Approximate values from a learned model for real and hypothetical materials:

Crystal, Space group, Case, Method, Remark, Result
"InxGa1−xAs (x = 0.4375)/Si1−xGex (x = 0.3125) heterostructure, pseudomorphic on GaAs(001)", -, -, ML-HSE06 + SOC, this method failed a lab check, valence band offset (In0.4375Ga0.5625As relative to Si0.6875Ge0.3125) 0.08 eV
cubic Sr2SbF, No. 195, -, ML-DFT (r2SCAN), -, estimated band gap 1.83 eV
hexagonal Ta11Ni14Sn7W3, No. 194, -, ML-DFT (r2SCAN), -, plasma frequency 1.67 eV
a-Si22.4Al6.9Zr5.2O65.5, -, -, ML-r²SCAN with HSE06's shift, a learned potential made the glass; this method failed a lab check, estimated Tauc gap 5.87 eV
rhombohedral Ca2CuMg3, No. 160, -, ML-DFT (r2SCAN), -, modulus of rigidity (G) 18.6 GPa
rhombohedral Ag4Ti3O8, No. 166, -, ML-hybrid DFT (HSE06), -, E_f -1.91 eV/atom
cubic Al16GeAs15, No. 217, -, "ML-r²SCAN, quasi-harmonic to first order", -, mean linear thermal expansion coefficient at 300 K from r2SCAN 4.6 ×10⁻⁶ K⁻¹
a-InSe (atomic ratio In:Se = 43:57), -, -, ML-r²SCAN with HSE06's shift, a learned potential made the glass; this method failed a lab check, estimated Tauc gap 1.15 eV
rhombohedral GaKS, No. 166, Vac_K center, ML-DD-RSH-CAM, further charges may be stable, transition level ε(0/-) measured from the VBM 0.17 eV
monoclinic RaKN4, No. 5, -, ML-hybrid DFT (HSE06), -, estimated band gap 0.00 eV
Bi12SiO20, I23, "Pb on Bi's site, in the growth that favours it most", ML-r²SCAN with HSE06 band edges, further charges may be stable, E_form (EF at midgap) 0.23 eV
monoclinic TlBTe3, No. 9, -, ML-DFT (r2SCAN), -, low-frequency dielectric constant 26.7